Approximate values from a learned model (not first-principles results):

When Co1 F6 K2 Li1 in Immm is calculated with ML-r2SCAN+U, the energy distance to the next-lowest conduction band with the same spin orientation is 0.0 eV.